At the ML-r²SCAN level, orthorhombic lanthanum ruthenium arsenide (LaRuAs2) (space group Amm2) shows a plasma energy ħω_p of 3.21 eV. At the ML-DD-RSH-CAM level, vanadium on the Sr site in monoclinic Sr2DySbO6 (space group P21/c) (remark: further charges may be stable; 4f levels left out) shows an E(0/-) - E_VBM of 5.57 eV. According to ML-r²SCAN, a (100) slab of orthorhombic intermetallic YRhMg (space group Pnma) has an E_vac − E_F of 2.98 eV. According to ML-HSE, SiTaON glass (21 at.% Si, 11.3 at.% Ta, 63 at.% O and 4.7 at.% N) (remark: a learned potential made the glass) has a predicted band gap (tail states included) of 4.21 eV. At the ML-r2SCAN+rVV10 level, orthorhombic HgZn2SeS2 (space group Cmc21) shows a r2SCAN-BTE orientationally averaged lattice thermal conductivity at 300 K in the isotopically pure limit of 1.93 W/m·K. According to ML-r²SCAN, Tl/HfO2, with 4.5 interfacial O atoms per nm² (remark: a learned potential made the glass) has an unrelaxed W_ad of 2.32 J m-2. According to ML-HSE, monoclinic Ca2IF5 (space group C2/m) has an ε_∞ of 2.44. At the ML-r2SCAN+rVV10 with HSE06 band edges level, A15 Cr3Si(100)/orthorhombic InGaN2(010) [wurtzite (10-10)], coincidence cell 2 (remark: this method failed a lab check) shows an n-type barrier height of -0.11 eV.